Estimates, from a fitted model

Columns: ML-estimated volume per atom [Å³]; ML-estimated Debye characteristic temperature [K]; ML-estimated compression modulus [GPa]; ML-estimated rigidity [gigapascals]; ML-estimated energy of formation [eV/atom]
Fe3Ge3O12V2, 10.71, 508, 153, 62, -2.00
FeO7Si2Sm, 11.73, 537, 133, 65, -3.02
H4AgC2O2N3, 10.47, 242, 15.6, 7.4, -0.34
BrNPb, 23.6, 145, 32.0, 14.2, -0.19
CsH2O3PS, 16.92, 210, 16.4, 8.4, -1.70
LaFe5Bi2O12 (lanthanum iron bismuth oxide), 12.62, 390, 128, 51, -1.86
C6Ga2IP4S14, 24.1, 199, 13.8, 7.4, -0.13
TeH8Cl6Sb2, 19.34, 164, 10.5, 5.0, -0.42
Rb5Al3As4 (rubidium aluminum arsenide), 31.0, 183, 23.1, 11.5, -0.62
Cu3Se (copper selenide), 15.11, 242, 86, 27.5, -0.10
BInNi2O10V2 [No. 11], 11.24, 486, 118, 54, -2.08
H4Mn5NO10, 10.20, 409, 73, 27.6, -1.48
RbYSe2 (rubidium yttrium selenide) [No. 166], 30.2, 236, 39.3, 24.2, -2.00
Pb2S (lead sulfide), 28.3, 132, 34.6, 12.7, -0.31
Cl2O2PRb, 22.7, 203, 13.8, 7.7, -2.11
Ba3H6O24P6Se2, 12.67, 331, 42.6, 21.5, -2.23
H16Co6NiN4C4O14, 9.72, 396, 43.3, 21.4, -0.89
CuO8P2Zn2, 11.57, 427, 77, 37.5, -2.13
KNiRuF6 (potassium nickel ruthenium fluoride), 13.70, 310, 48.3, 22.7, -2.29
Pd2H14C5Y2Cl4, 12.48, 253, 18.9, 9.7, -0.55
CaGd2Pd2 intermetallic, 25.2, 186, 60, 20.7, -0.73
Cl2H10Pt4S2Zn, 13.06, 190, 31.8, 12.7, -0.34
Zr3F (zirconium fluoride), 18.87, 318, 118, 51, -1.40
H4Hg3O11Se2, 12.35, 203, 49.1, 14.3, -0.80
ClH7N2O3Ti6Zn, 9.95, 514, 91, 54, -1.37
Cs2FeP4O12, 15.59, 330, 38.2, 23.1, -2.43
Ca11In3N8, 18.72, 410, 70, 43.5, -0.88
Ba13O37Pt4Y8Zn4 [No. 87], 14.83, 374, 128, 59, -2.82
La3InNiSe7 (lanthanum indium nickel selenide), 25.8, 221, 51, 24.4, -1.60
LiLa3.6Nd0.4AuO8, 14.66, 353, 116, 55, -3.02
InH7C3S2, 12.35, 229, 10.5, 6.2, -0.09
Sc6K2VCl18, 25.4, 230, 21.3, 11.9, -2.32